Machine-learning estimates for known or invented materials (not simulated directly)

| compound | space group | case | theory | ionisation energy [eV] |
|---|---|---|---|---|
| Hg4Bi4Te8HF3 | P-1 | (02-3) surface, from the bulk band edges | ML-HSE06 | 5.31 |
| Mn2CrSbO6 | P21/c | (10-2) surface, from the bulk band edges | ML-r²SCAN | 5.48 |
| tetragonal Al2CS | No. 122 | (110) face, from the bulk band edges | ML-r²SCAN | 5.94 |
| stannite copper iron tin sulfide | - | (001) face, from the bulk band edges | ML-r²SCAN | 4.96 |
| CsMgAuS2 | Cmme | (001) surface, from the bulk band edges | ML-HSE06 | 3.83 |
| monoclinic C15H20O2 | No. 9 | (010) face, from the bulk band edges | ML-HSE06 | 5.79 |
| monoclinic AlLiSSe | No. 9 | (010) face, from the bulk band edges | ML-r2SCAN+rVV10 | 6.64 |
| monoclinic CuC4N2H4Cl2 | No. 12 | (20-1) face, from the bulk band edges | ML-r2SCAN+rVV10 | 6.47 |